Crystal  Space group  Method  Wavelength (dip in reflectance) [nm]
HfZr3Ga24C5  Cmme, orthorhombic  ML-r²SCAN  541
Pt3Ni4Te2  P31m, trigonal  ML-r²SCAN+rVV10  505
Ba4NaAuI2  P2/m, monoclinic  ML-r²SCAN+rVV10  458
Sc3OV2  Immm, orthorhombic  ML-r²SCAN  518
Gd3Ta4Ge4  Immm, orthorhombic  ML-r²SCAN  531
CaYSe2  R-3m  ML-r²SCAN+rVV10  518
SrNi2Ge  Cmcm  ML-r²SCAN  471
Ba16Mg4In7Ga  Pmmm, orthorhombic  ML-r²SCAN  542
Sc4Co2Ni  R-3m  ML-r²SCAN  437
CaTa2P3  P-3m1, trigonal  ML-r²SCAN  476
Ni3Pd5Se  Amm2  ML-r²SCAN  481
Ge3Te2Pd2Au2  I4/mmm  ML-r²SCAN  539
SrLaIr4Ge4  P4/mmm  ML-r²SCAN  501
V3Te2S4  P2/m, monoclinic  ML-r²SCAN  497
Sr2PdBiN  P4/mmm, tetragonal  ML-r²SCAN+rVV10  506
Ac5NS4  R-3m, rhombohedral  ML-r²SCAN  514